Estimated by a model fitted to DFT

compound	method	remark	result
MoGe$_{2}$(100) covered by fcc Co(100)	ML-r²SCAN+rVV10	-	work of interfacial separation 3.35 J/m2
ScAlO$_{3}$(100) covered by ferroelectric orthorhombic ZrO$_{2}$(110)	ML-r²SCAN+rVV10	-	work of interfacial separation 2.47 J/m2
Pt(111) coating on TaN(110) (rock salt structure)	ML-r²SCAN+rVV10	this method has passed no lab check, and failed one on pairs that react	work of separation (WoS) 4.7 J/m2
BaAg$_{5}$(0001) covered by TiAl(101)	ML-r²SCAN+rVV10	-	work of interfacial separation 2.61 J/m2